Learned estimates of DFT results for possibly hypothetical materials.

According to ML-r²SCAN+rVV10, non-crystalline SiB2.133N3.533 (density 2.682 g/cm³) (remark: a learned potential made the glass) has an E_form of -0.97 eV per atom.
According to ML-r²SCAN+rVV10, non-crystalline SiAsSb (atomic ratio Si:As:Sb = 13:75:12) (remark: a learned potential made the glass) has an E_form of 0.04 eV per atom.